We used a machine-learned model to estimate what the named method would give for every value below; these are not calculations or measurements. Some random noise has been added.

For WSe2 (P63/mmc) containing one La atom in place of a host W atom and the As-on-W substitution as nearest neighbours (remark: all defects neutral), we find the ML-HSE06 defect-pair binding energy to be about 0.9 eV.
The table lists the ML-HSE06 neutral-state binding energy for an interstitial Ta atom with a single Cl interstitial as its nearest neighbour in La2O3 (P-3m1) as 4.0 eV.
The ML-HSE06 functional places the neutral-state binding energy for an interstitial Sc atom in the first coordination shell of Au on the Al sublattice in α-Al2O3 at 8.1 eV.
If you need the defect binding energy (pair and separate parts all uncharged, positive means bound) for one Li atom in an interstitial position directly beside interstitial Fe in 4H-SiC, ML-HSE06 gives about 0.96 eV.
For substitutional Pd on the Mg site and the N_i defect in adjacent positions in the MgO lattice (remark: all defects neutral), we find the ML-HSE06 defect-pair binding energy to be 4.9 eV.
The ML-HSE06 prediction for the defect-defect binding energy of a defect pair in BeO with N substituting for O next to one F atom in place of a host O atom (remark: all defects neutral) is 6.3 eV.
